A machine-learned model estimated all of the following values to approximate the stated functional; they are not calculations or measurements. Some random noise has been added.

For the binding energy (separated minus paired, all defects neutral) for the Pt_Si substitutional defect paired with Ca occupying one Si site at nearest-neighbour distance in SiGe (F-43m), the ML-estimated HSE06 value is 0.9 eV.
ML-estimated HSE06 predicts the pairwise binding energy for a single W atom replacing Ti next to vanadium substituting for Ti in tetragonal SrTiO3 (remark: all defects neutral) to be about 2.8 eV.
For the Co interstitial and Mo on the Sc sublattice side by side in bixbyite Sc2O3, the ML-estimated HSE06 pairing energy (isolated neutral defects minus neutral pair, positive if bound) is 2.0 eV.
Q: What is the ML-estimated HSE06 pair binding strength (energy by which the neutral pair lies below its separate neutral constituents) for an interstitial Cr atom adjacent to one Se atom in place of a host Ge atom in SiGe, ordered as zinc blende (the real alloy is random)? A: 0.7 eV.
The ML-estimated r2SCAN value of the segregation energy (energy change on moving the dopant from inside the semiconductor to its most stable interface site) for C on a host lattice site located at the SiGe(110)/La boundary (remark: an idealized interface) is about -1.50 eV.
For reference, the ML-estimated r2SCAN segregation energy (final minus initial energy as the dopant leaves the semiconductor interior for the best interface site) for the Zr5Ge3 (Mn5Si3 type)/Si(001) heterointerface hosting Al on a host lattice site (remark: an idealized interface) is -1.9 eV.
With the ML-estimated r2SCAN functional, the interfacial dopant segregation energy for an interface between amorphous Hf2La2O7 and Si(001) containing a single Al interstitial (remark: an idealized interface; a learned potential made the glass) works out to -4.00 eV.
The ML-estimated HSE06 interstitial detachment energy (cost of moving the added interstitial far from the cluster, all species neutral) for the Ni_i defect attached to the N3V complex in germanium is 1.2 eV.
For the neutral complex binding energy for one As atom in place of a host O atom with the Ta_i defect as its nearest neighbour in Cu2O (Pn-3m), the ML-estimated HSE06 value is 1.0 eV.
The short answer is that the ML-estimated r2SCAN work of adhesion (energy per area to part the interface into relaxed surfaces, leaving the impurity where the energy is lower) for bixbyite-type Sc2O3(110) coated with Mg(0001), with F at 1/2 monolayer coverage at the boundary (remark: not checked against measurements) is about 1.0 J/m².
In the case of a pair of adjacent defects in silicon comprising a vacancy and Mo on a host lattice site, the pair stabilization energy (energy saved by combining two neutral defects into a neutral complex) from ML-estimated HSE06 is 2.6 eV.
For the total complex binding energy (summed formation energies of the neutral constituents minus that of the neutral cluster) for a vacancy with two S and one Ga on neighbouring lattice sites in silicon, the ML-estimated HSE06 value is 6.92 eV.
Entry for Ge containing Bi on the Ge sublattice and the F interstitial as nearest neighbours: ML-estimated HSE06 binding energy (separated minus paired, all defects neutral) = 1.6 eV.
If you need the incremental binding energy (separate cluster and interstitial minus the combined complex, all neutral) for a monovacancy with four B substituted in its first shell in silicon after capturing vanadium at an interstitial site, ML-estimated HSE06 gives 3.0 eV.
